ML estimates for possibly hypothetical materials (not simulated directly).

Q: What does ML-DFT-r2SCAN give for the (211) face of CsCl-type HfRh?
A: The work function is 3.72 eV.